ML-r2SCAN+rVV10 with HSE06 band edges predicts that monolayer GaS on MoSi2(110) (remark: this method failed a lab check) has a barrier height Φ<sub>Bn</sub> of 0.54 eV.

ML-r2SCAN+rVV10 with HSE06 band edges predicts that ML Bi<sub>2</sub>Se<sub>3</sub> on an Al(110) electrode (remark: this method failed a lab check) has a barrier height Φ<sub>Bn</sub> of -0.85 eV.